ML estimates for materials that may not exist (not first-principles results)

Ni2HfB2 (I4/mmm, no. 139) by ML-r2SCAN, quasi-harmonic to first order => mean linear thermal expansion at 300 K by r2SCAN 7.6 10⁻⁶/K
ordered Sn0.5Ge0.5O2 (Cmmm, no. 65), Li interstitial by an ML model of the study of a defect (r2SCAN, against HSE06's band edges) (remark: further charges may be stable) => defect's formation energy in mid-gap, under the growth that favours it -0.32 eV